junction between In0.3125Ga0.6875As0.375Sb0.625 and AlAsSb (Sb content 93.75%), coherently strained to (001)-oriented GaSb / ML-HSE06+SOC (remark: this method failed a lab check) / VBO (In0.3125Ga0.6875As0.375Sb0.625 − AlAs0.0625Sb0.9375) 0.33 eV
Al0.125Ga0.875As/Al0.1875Ga0.8125As0.625P0.375 on Si0.25Ge0.75(001) / ML-HSE06+SOC (remark: this method failed a lab check) / VBO (Al0.125Ga0.875As − Al0.1875Ga0.8125As0.625P0.375) 0.18 eV
junction between InGaAs (In content 50%) and AlAsSb (Sb content 50%), coherently strained to (110)-oriented InAs / ML-HSE06+SOC (remark: this method failed a lab check) / VBO (In0.5Ga0.5As − AlAs0.5Sb0.5) 0.12 eV
junction between GaAsP (P content 43.75%) and AlGaAs (Al content 12.5%), coherently strained to (001)-oriented InP / ML-HSE06+SOC (remark: this method failed a lab check) / VBO (GaAs0.5625P0.4375 − Al0.125Ga0.875As) -0.01 eV